Sample: SnCuYb. Known ML-estimated Debye temperature: 202 K.